Estimated by a model fitted to DFT

hexagonal Ti(10-11) on rhombohedral NaYS₂(10-14) / ML-r2SCAN+rVV10 (remark: this method failed a lab check: work of separation) / ideal work of separation (W_sep) 1.47 J m-2
cubic YP(100) on hexagonal Re(10-10) / ML-r2SCAN+rVV10 / ideal work of separation (W_sep) 2.88 J m-2
body-centered tetragonal In(110) on delafossite PtCoO₂(0001) / ML-r2SCAN+rVV10 / ideal work of separation (W_sep) 4.24 J m-2
Pm-3m RbCaF3(100) on Fm-3m Li3Sb(100) / ML-r2SCAN+rVV10 / ideal work of separation (W_sep) 1.14 J m-2
Mg(0001)/BaF₂(110) / ML-r2SCAN+rVV10 (remark: this method failed a lab check: a work of adhesion's change between two substrates) / separation work 0.35 J m-2
hexagonal Be(10-11) on tetragonal MoSi₂(101) / ML-r2SCAN+rVV10 / ideal work of separation (W_sep) 3.5 J m-2
413 MAX phase AlTi₄N₃(0001) on cubic TiPtSn(110) / ML-r2SCAN+rVV10 (remark: this method failed a lab check: work of separation) / ideal work of separation (W_sep) 4.06 J m-2
cubic TiW(100) [bcc (100)] on tetragonal TaTe₄(110) / ML-r2SCAN+rVV10 / ideal work of separation (W_sep) 2.38 J m-2